Estimated by a model fitted to DFT

According to estimated r2SCAN+rVV10, P63/mmc Ti2GaN(0001) on P21/m ZrTe3(10-1) has a W_sep of 2.99 J/m2.
According to estimated r2SCAN+rVV10, a post-perovskite CaPtO3 (011)/trigonal ZrS2 (0001) junction has a W_sep of 0.7 J/m2.
According to estimated r2SCAN+rVV10, a fcc Au (110)/perovskite YScO3 (100) junction (remark: this method failed a lab check: work of separation) has a W_sep of 1 J/m2.
At the estimated r2SCAN+rVV10 level, a hexagonal YCu5 (0001)/pyrite-type PdAs2 (111) junction shows a W_sep of 2.93 J/m2.
According to estimated r2SCAN+rVV10, a hexagonal PtSn (10-11)/tetragonal MnIr (110) junction has a W_sep of 3.36 J/m2.
At the estimated r2SCAN+rVV10 level, a fcc Al (111)/rhombohedral Sb2TeSe2 (0001) junction (remark: this method failed a lab check: work of separation) shows a W_sep of 0.45 J/m2.
At the estimated r2SCAN+rVV10 level, a trigonal Co2AlSi2 (0001)/hexagonal YB2 (10-11) junction shows a W_sep of 2.46 J/m2.
At the estimated r2SCAN+rVV10 level, a fcc Ni (110)/cubic BaZrO3 (110) junction (remark: this method failed a lab check: work of separation) shows a W_sep of 1.77 J/m2.
According to estimated r2SCAN+rVV10, a hexagonal NiAs (10-10)/bcc K (110) junction has a W_sep of 1.29 J/m2.
At the estimated r2SCAN+rVV10 level, an orthorhombic Zn2SnO4 (101) [spinel (111)]/orthorhombic CaH2 (001) junction shows a W_sep of 1.93 J/m2.
According to estimated r2SCAN+rVV10, Ba (110) deposited on BaO-terminated BaZrO3 (001) (cubic perovskite type) (remark: this method failed a lab check: a work of adhesion's change between two substrates) has a W_sep of 0.66 J/m2.
At the estimated r2SCAN+rVV10 level, a cubic CoGa (110)/tetragonal Zr3Te (110) junction shows a W_sep of 3.84 J/m2.
At the estimated r2SCAN+rVV10 level, a tetragonal V3B2 (201)/cubic ZnAl2O4 (110) junction (remark: this method failed a lab check: work of separation) shows a W_sep of 2.68 J/m2.
According to estimated r2SCAN+rVV10, a hexagonal PtSb (10-11)/hexagonal Ni3N (0001) junction has a W_sep of 3.01 J/m2.
At the estimated r2SCAN+rVV10 level, an orthorhombic Nb5B6 (010)/orthorhombic PtGe2 (101) junction shows a W_sep of 3.91 J/m2.
At the estimated r2SCAN+rVV10 level, Fm-3m ScSe(100) on Cmcm YSi(001) shows a W_sep of 1.35 J/m2.
According to estimated r2SCAN+rVV10, Li (110) deposited on TaN (110) (rock salt structure) (remark: this method has passed no lab check, and failed one on pairs that react) has a W_sep of 2.53 J/m2.
At the estimated r2SCAN+rVV10 level, a trigonal Sm2O2Se (01-11)/tetragonal SrS2 (100) junction shows a W_sep of 0.76 J/m2.
According to estimated r2SCAN+rVV10, a cubic Ge (100)/cubic Si (100) junction has a W_sep of 2.53 J/m2.
According to estimated r2SCAN+rVV10, a tetragonal Ta2Ni (211)/cubic AuZn (110) junction has a W_sep of 3.6 J/m2.
According to estimated r2SCAN+rVV10, TiN (001) deposited on TiAl-terminated Ti3AlC (111) (antiperovskite type) (remark: this method has passed no lab check, and failed one on pairs that react) has a W_sep of 2.69 J/m2.
According to estimated r2SCAN+rVV10, a tetragonal Co2B (110)/monoclinic Nb6C5 (110) junction has a W_sep of 4.36 J/m2.
At the estimated r2SCAN+rVV10 level, a cubic CoSi (110)/hexagonal Ho (10-11) junction shows a W_sep of 3.41 J/m2.
At the estimated r2SCAN+rVV10 level, a cubic YB6 (111)/tetragonal CuGaSe2 (103) junction (remark: this method failed a lab check: work of separation) shows a W_sep of 0.94 J/m2.
At the estimated r2SCAN+rVV10 level, Fm-3m Rb2PtCl6(111) on Pbam Pb3O4(110) shows a W_sep of 0.32 J/m2.
At the estimated r2SCAN+rVV10 level, Pt3Sn (111) deposited on Zr-terminated ZrB2 (0001) (aluminium diboride type) (remark: this method has passed no lab check, and failed one on pairs that react) shows a W_sep of 4.86 J/m2.
According to estimated r2SCAN+rVV10, a cubic RbCl (100)/trigonal HfSe2 (0001) junction has a W_sep of 0.22 J/m2.
At the estimated r2SCAN+rVV10 level, an orthorhombic BiF3 (010)/cubic SrSe (100) junction shows a W_sep of 0.56 J/m2.
According to estimated r2SCAN+rVV10, C2/m Pt3Si(11-1) on Fm-3m LiH(100) (remark: this method failed a lab check: work of separation) has a W_sep of 1.56 J/m2.
At the estimated r2SCAN+rVV10 level, I-42d AgAlSe2(101) on Fd-3m C(110) shows a W_sep of 1.38 J/m2.
At the estimated r2SCAN+rVV10 level, Pt3Sn (111) deposited on LiTaO3 (10−10) (lithium niobate type) (remark: this method failed a lab check: a work of adhesion's change between two substrates) shows a W_sep of 1 J/m2.
According to estimated r2SCAN+rVV10, a cubic TiRu (110)/tetragonal CuGaS2 (110) junction (remark: this method failed a lab check: work of separation) has a W_sep of 2.49 J/m2.